ML-r2SCAN shifted to the HSE06 gap predicts that orthorhombic Ca₄AgAuO₆ (Cmcm) has a Δn(589 nm) of 0.187.